These calculated values have been blurred a little, so none is exact

Compound & System & Functional & Remark & Pairing energy for Sc(Hf)′ + Si(Hf)′′ → (Sc(Hf)-Si(Hf))′′′ (energy released on pairing) [eV] \\
\hline
monoclinic hafnium oxide & complex formed by a silicon dopant on a hafnium site and a scandium dopant on a hafnium site & approximate HSE06 & some electrons of Sc_Hf–Si_Hf(-3) may be the host's own; some electrons of Si_Hf(-2) may be the host's own & 0.26 \\